Surrogate-model predictions

Li(110) on ZrN(110) (rock salt structure); estimated r²SCAN+rVV10 (remark: this method has passed no lab check, and failed one on pairs that react); work of separation: 2.3 J/m²
hcp Os(0001)/monoclinic Pd₇Se₂(001) interface; estimated r²SCAN+rVV10; work of separation: 3.31 J/m²
Pt(001) on YTaO₄(010); estimated r²SCAN+rVV10 (remark: this method failed a lab check: a work of adhesion's change between two substrates); work of separation: 0.85 J/m²
tetragonal Ta₂Si(101)/tetragonal Y₂BiO₂(103) interface; estimated r²SCAN+rVV10; work of separation: 2 J/m²